# Learned estimates of DFT results for possibly hypothetical materials

| compound | space group | functional | static dielectric constant |
|---|---|---|---|
| NaAu(SO4)2 | C2/c | ML-r2SCAN | 6.16 |
| Cs2Na4Hg3S6 | I-4m2 | ML-r2SCAN and r2SCAN+rVV10 | 11.4 |
| ordered Cs0.5K0.5Al3O2N2 | P-42_1m | ML-r2SCAN | 8.8 |
| KAl3(SeO4)2(OH)6 | R-3m | ML-r2SCAN | 6.34 |
| CsNaLiSb | P-3m1 | ML-r2SCAN | 11.4 |
| Mg4Ta3Ni2O13 | P1 | ML-r2SCANh | 16.0 |
| Fr3Co5Ni3F26 | Imma | ML-r2SCAN+rVV10 and HSE06 | 6.45 |
| GaScSb2 | I-42d | ML-r2SCAN | 15.7 |
| K2Mo3O10 | C2/c | ML-r2SCANh | 7.9 |
| AgBiO2 | R-3m | ML-r2SCAN0 | 23.8 |
| Ga4SiTe4 | I-4 | ML-HSEsol | 12.3 |
| Sr2Ta2CrIn2O13 | P1 | ML-r2SCAN | 23.1 |